Estimates for ideal, clean interfaces

Task: estimate the surrogate r2SCAN+rVV10 result for a film of RbErO2(0001) [R-3m] on MgAl2O4(111) [Fd-3m].
Answer: work of separation 1.02 J/m²

Task: estimate the surrogate r2SCAN+rVV10 result for a film of FeNi3(111) [Pm-3m] on TaO2(101) [P42/mnm].
Answer: work of separation 2.91 J/m²

Task: estimate the surrogate r2SCAN+rVV10 result for a film of Nb3Sn(111) [Pm-3n] on YH2(111) [Fm-3m].
Answer: work of separation 2.13 J/m²

Q: What does surrogate r2SCAN+rVV10 give for Pt3Sn(111) on MoN(10−11) (δ-MoN structure) (remark: this method has passed no lab check, and failed one on pairs that react)?
A: The work of separation is 2.74 J/m².

Task: estimate the surrogate r2SCAN+rVV10 result for a film of ScNiBi(100) [F-43m] on Cs2HgO2(001) [I4/mmm].
Answer: work of separation 0.82 J/m²

Q: What does surrogate r2SCAN+rVV10 give for R-3m Al4C3(0001) on P-3m1 Rb2PtC2(10-10)?
A: The work of separation is 0.33 J/m².

Q: What does surrogate r2SCAN+rVV10 give for a film of MgPd(100) [Pm-3m] on Ti8C5(01-12) [R-3m]?
A: The work of separation is 3.83 J/m².

Task: estimate the surrogate r2SCAN+rVV10 result for a film of RbSmO2(0001) [R-3m] on CaCrO4(110) [I41/amd].
Answer: work of separation 0.44 J/m²

Q: What does surrogate r2SCAN+rVV10 give for Pm-3m KTaO3(110) on Fd-3m Si(100)?
A: The work of separation is 2.01 J/m².

Q: What does surrogate r2SCAN+rVV10 give for a film of Ti2GaC(0001) [P63/mmc] on CuAu3(110) [Pm-3m]?
A: The work of separation is 4 J/m².

Q: What does surrogate r2SCAN+rVV10 give for a film of Pt(110) [Fm-3m] on Mg2SiO4(010) [Pnma] (remark: this method failed a lab check: work of separation)?
A: The work of separation is 1.52 J/m².

Task: estimate the surrogate r2SCAN+rVV10 result for Fm-3m Pt(111) on R-3m SrSn2As2(0001).
Answer: work of separation 2.17 J/m²